{"formula": "film of tetragonal Ca₂ZnN₂ (001) on tetragonal AlGaAs₂ (100) [zincblende (110)]", "xc": "ML-r²SCAN+rVV10", "remark": "this method failed a lab check", "work of separation per unit area [J/m²]": 0.7}
{"formula": "P4/mmm MnGa(001) on Imma Mg2SnO4(001) [spinel (100)]", "xc": "ML-r²SCAN+rVV10", "remark": "this method failed a lab check", "work of separation per unit area [J/m²]": 1.8}
{"formula": "P21/m Ta2Se3(10-1) on P2/c ScTaO4(110)", "xc": "ML-r²SCAN+rVV10", "remark": "this method failed a lab check", "work of separation per unit area [J/m²]": 0.5}
{"formula": "Fd-3m C(111) on Pbcn CaNb2O6(100)", "xc": "ML-r²SCAN+rVV10", "remark": "this method failed a lab check", "work of separation per unit area [J/m²]": 0.5}
{"formula": "film of cubic Ni (100) on orthorhombic Ru₂Si (001)", "xc": "ML-r²SCAN+rVV10", "remark": "this method failed a lab check", "work of separation per unit area [J/m²]": 4.7}
{"formula": "film of cubic Li₂O (111) on cubic InP (111)B", "xc": "ML-r²SCAN+rVV10", "remark": "this method failed a lab check", "work of separation per unit area [J/m²]": 0.8}
{"formula": "film of tetragonal Sn (101) on orthorhombic YScO₃ (001), coincidence cell 2", "xc": "ML-r²SCAN+rVV10", "remark": "this method failed a lab check", "work of separation per unit area [J/m²]": 0.9}
{"formula": "film of orthorhombic CoAsS (100) on cubic Ag (111)", "xc": "ML-r²SCAN+rVV10", "remark": "this method failed a lab check", "work of separation per unit area [J/m²]": 1.5}
{"formula": "film of cubic LaP (100) on cubic AlSb (100)", "xc": "ML-r²SCAN+rVV10", "remark": "this method failed a lab check", "work of separation per unit area [J/m²]": 1.1}
{"formula": "film of cubic Ag (100) on rhombohedral La₄Ti₃O₁₂ (0001)", "xc": "ML-r²SCAN+rVV10", "remark": "this method failed a lab check", "work of separation per unit area [J/m²]": 0.8}
{"formula": "film of tetragonal SnF₄ (001) on cubic PrB₆ (111)", "xc": "ML-r²SCAN+rVV10", "remark": "this method failed a lab check", "work of separation per unit area [J/m²]": 1.2}
{"formula": "film of rhombohedral PdCoO₂ (0001) on rhombohedral NiCl₂ (0001)", "xc": "ML-r²SCAN+rVV10", "remark": "this method failed a lab check", "work of separation per unit area [J/m²]": 1.4}
{"formula": "film of hexagonal Ta₂GaC (0001) on tetragonal CoF₂ (110)", "xc": "ML-r²SCAN+rVV10", "remark": "this method failed a lab check", "work of separation per unit area [J/m²]": 2.0}
{"formula": "film of cubic NaH (100) on tetragonal MoO₂ (101)", "xc": "ML-r²SCAN+rVV10", "remark": "this method failed a lab check", "work of separation per unit area [J/m²]": 1.2}
{"formula": "R-3c Al2O3(0001) on Pnnm In4Te3(100)", "xc": "ML-r²SCAN+rVV10", "remark": "this method failed a lab check", "work of separation per unit area [J/m²]": 0.8}
{"formula": "film of cubic LaS (100) on tetragonal InGaAs₂ (112) [zincblende (110)]", "xc": "ML-r²SCAN+rVV10", "remark": "this method failed a lab check", "work of separation per unit area [J/m²]": 1.2}